- Hf (0001) contact to 1L-GaS: ML-r2SCAN+rVV10 work per unit area to rigidly separate the interface 5.47 J m⁻²
- VTe₂ contact to 1L-InSe: ML-r2SCAN+rVV10 work per unit area to rigidly separate the interface 0.25 J m⁻²
- Sb (0001) contact to 1L-HfS₂: ML-r2SCAN+rVV10 work per unit area to rigidly separate the interface 0.25 J m⁻²
- Sb (0001) contact to 1L-GaTe: ML-r2SCAN+rVV10 work per unit area to rigidly separate the interface 0.21 J m⁻²
- Mo (110) contact to 1L-phosphorene: ML-r2SCAN+rVV10 work per unit area to rigidly separate the interface 4.83 J m⁻²
- IrTe₂ contact to 1L-h-BN: ML-r2SCAN+rVV10 work per unit area to rigidly separate the interface 0.25 J m⁻²
- NiSi₂ (110) contact to 1L-GaSe: ML-r2SCAN+rVV10 work per unit area to rigidly separate the interface 0.33 J m⁻²
- TiS₂ contact to 1L-BiOI: ML-r2SCAN+rVV10 work per unit area to rigidly separate the interface 0.23 J m⁻²
- monolayer ZrS2 on In(101): ML-r2SCAN+rVV10 work per unit area to rigidly separate the interface 0.57 J m⁻²
- NiTe₂ contact to 1L-PtS₂: ML-r2SCAN+rVV10 work per unit area to rigidly separate the interface 0.30 J m⁻²
- Nb (100) contact to 1L-WS₂: ML-r2SCAN+rVV10 work per unit area to rigidly separate the interface 2.01 J m⁻²
- Ni (100) contact to 1L-WSSe (S side down): ML-r2SCAN+rVV10 work per unit area to rigidly separate the interface 1.52 J m⁻²